Ba2Ga2MoSe6O [Cm] was studied in ML-r2SCAN and r2SCAN+rVV10, where its static permittivity equals 12.
FH2O2Sc [P21/m] was studied in ML-r2SCAN and r2SCAN+rVV10, where its static permittivity equals 10.
Within ML-r2SCAN and HSE06, O7Tc2Tm2 [Fd-3m] is found to have a static permittivity of 20.
silver bismuth telluride [P-1] was studied in ML-r2SCAN and r2SCAN+rVV10, where its static permittivity equals 65.
As2AuClF14Ho [Pm] was studied in ML-r2SCAN+rVV10 and HSE06, where its static permittivity equals 5.4.
Within ML-r2SCAN and r2SCAN+rVV10, AgCdNaSe2 [P3m1] is found to have a static permittivity of 14.
MoO5P [P4/n] was studied in ML-r2SCAN+U+rVV10 and HSE06, where its static permittivity equals 8.
pyrochlore holmium pyrogermanate was studied in ML-r2SCAN meta-GGA, where its static permittivity equals 17.